* intermetallic Sc4ZrZn5 (P4/mmm): ML-r2SCAN resistivity times mean free path 15.4 ×10⁻¹⁶ Ω m²
* lanthanum nickel silicide (LaNi2Si2) (I4/mmm): ML-r2SCAN resistivity times mean free path 10.4 ×10⁻¹⁶ Ω m²
* barium rubidium arsenide (BaRbAs2) (Cmcm): ML-r2SCAN resistivity times mean free path 59.5 ×10⁻¹⁶ Ω m²
* Fe5SbAl6 (Cmmm): ML-r2SCAN resistivity times mean free path 27.0 ×10⁻¹⁶ Ω m²
* Co15GaGe4 (P4/mmm): ML-r2SCAN resistivity times mean free path 12.0 ×10⁻¹⁶ Ω m²
* intermetallic La2Cu9Sn (Cmmm): ML-r2SCAN resistivity times mean free path 14.9 ×10⁻¹⁶ Ω m²
* NbRuPtZn (I-4m2): ML-r2SCAN resistivity times mean free path 13.3 ×10⁻¹⁶ Ω m²
* Zr2Sb2Hf (P4/mbm): ML-r2SCAN resistivity times mean free path 28.1 ×10⁻¹⁶ Ω m²